# Neural-network predictions for materials that may not exist (not calculations)

## Ba2SnO2Se2 in I4/mmm, at 300 K
ML-DFT-r2SCAN results
κ-weighted median phonon relaxation time: 9.5 ps

## BaMgSe$_{6}$Sn$_{2}$ in I4/mcm, tetragonal, at 300 kelvin
ML-DFT-r2SCAN results
κ-weighted median phonon relaxation time: 10.0 ps

## CrLa$_{2}$O$_{6}$Sc in P2$_{1}$/c, monoclinic, at 300 kelvin
ML-r2SCAN+U results
κ-weighted median phonon relaxation time: 17.5 ps

## BaC$_{4}$Mg$_{3}$O$_{12}$ in R32, rhombohedral, at 300 kelvin
ML-r2SCAN+U results
κ-weighted median phonon relaxation time: 2.94 ps

## InP$_{2}$S$_{7}$Ta in C2, monoclinic, at 300 kelvin
ML-DFT-r2SCAN results
κ-weighted median phonon relaxation time: 4.3 ps

## F$_{11}$OPd$_{6}$ in C2, monoclinic, at 300 kelvin
ML-r2SCAN+U results
κ-weighted median phonon relaxation time: 10.1 ps

## Mg3Hf2SnN6 in C2/m, at 300 K
ML-DFT-r2SCAN results
κ-weighted median phonon relaxation time: 16.7 ps

## F$_{12}$K$_{4}$Mn$_{2}$NaPd in P4$_{2}$mc, tetragonal, at 300 kelvin
ML-r2SCAN+U results
κ-weighted median phonon relaxation time: 2.20 ps

## SbAsSe in Pnma, at 300 K
ML-r2SCAN+rVV10 results
κ-weighted median phonon relaxation time: 8.4 ps

## F$_{6}$ReSr in R$\bar{3}$, rhombohedral, at 300 kelvin
ML-DFT-r2SCAN results
κ-weighted median phonon relaxation time: 3.15 ps

## Ca$_{2}$O$_{2}$Se$_{2}$Ti in I4/mmm, tetragonal, at 300 kelvin
ML-DFT-r2SCAN results
κ-weighted median phonon relaxation time: 2.78 ps

## BiF$_{3}$In$_{2}$O$_{3}$ in P$\bar{1}$, triclinic, at 300 kelvin
ML-r2SCAN+U results
κ-weighted median phonon relaxation time: 9.4 ps

## F$_{8}$SnZr$_{3}$ in C2/m, monoclinic, at 300 kelvin
ML-DFT-r2SCAN results
κ-weighted median phonon relaxation time: 5.4 ps

## CaPtTeO6 in P312, at 300 K
ML-DFT-r2SCAN results
κ-weighted median phonon relaxation time: 16.3 ps

## MgOF in Imma, at 300 K
ML-r2SCAN+U results
κ-weighted median phonon relaxation time: 4.7 ps

## Hg2Zn2OCl6 in Fd-3m, at 300 K
ML-DFT-r2SCAN results
κ-weighted median phonon relaxation time: 9.4 ps

## CaCs$_{4}$F$_{12}$Ni$_{3}$ in R$\bar{3}$m, rhombohedral, at 300 kelvin
ML-r2SCAN+U results
κ-weighted median phonon relaxation time: 9.0 ps

## FeO$_{6}$TiY$_{2}$ in P2$_{1}$/c, monoclinic, at 300 kelvin
ML-r2SCAN+U results
κ-weighted median phonon relaxation time: 7.3 ps

## CaUO$_{4}$ (calcium monouranate) in Pbcm, orthorhombic, at 300 kelvin
ML-DFT-r2SCAN results
κ-weighted median phonon relaxation time: 2.90 ps

## Fe7SbP4Cl7O19 in P-1, at 300 K
ML-DFT-r2SCAN results
κ-weighted median phonon relaxation time: 5.5 ps

## Mg2ThSi8O20 in I422, at 300 K
ML-DFT-r2SCAN results
κ-weighted median phonon relaxation time: 0.85 ps

## Ga$_{3}$LiP$_{2}$Te$_{2}$ in P$\bar{4}$m2, tetragonal, at 300 kelvin
ML-DFT-r2SCAN results
κ-weighted median phonon relaxation time: 33.8 ps

## LiNdI4O12 in Cmmm, at 300 K
ML-DFT-r2SCAN results
κ-weighted median phonon relaxation time: 5.9 ps

## CaB2C2 in P321, at 300 K
ML-DFT-r2SCAN results
κ-weighted median phonon relaxation time: 6.3 ps

## O$_{3}$Sr$_{2}$Zn in Cmc2$_{1}$, orthorhombic, at 300 kelvin
ML-DFT-r2SCAN results
κ-weighted median phonon relaxation time: 13.0 ps

## BeP$_{2}$Zn$_{2}$ in P$\bar{3}$m1, trigonal, at 300 kelvin
ML-DFT-r2SCAN results
κ-weighted median phonon relaxation time: 5.9 ps

## B$_{6}$Cd$_{3}$MgO$_{15}$Zn$_{2}$ in P2$_{1}$/c, monoclinic, at 300 kelvin
ML-DFT-r2SCAN results
κ-weighted median phonon relaxation time: 11.9 ps

## O$_{6}$RhScSr$_{3}$ in R$\bar{3}$c, rhombohedral, at 300 kelvin
ML-r2SCAN+U results
κ-weighted median phonon relaxation time: 6.7 ps

## CaCoLa$_{2}$O$_{6}$ in R$\bar{3}$, rhombohedral, at 300 kelvin
ML-DFT-r2SCAN results
κ-weighted median phonon relaxation time: 1.66 ps

## Au$_{2}$CdO$_{4}$ in I4$_{1}$/amd, tetragonal, at 300 kelvin
ML-DFT-r2SCAN results
κ-weighted median phonon relaxation time: 12.5 ps

## As$_{6}$MgO$_{24}$Ti$_{4}$ in R$\bar{3}$, rhombohedral, at 300 kelvin
ML-DFT-r2SCAN results
κ-weighted median phonon relaxation time: 7.3 ps

## BiF$_{7}$Si in P2$_{1}$, monoclinic, at 300 kelvin
ML-DFT-r2SCAN results
κ-weighted median phonon relaxation time: 2.63 ps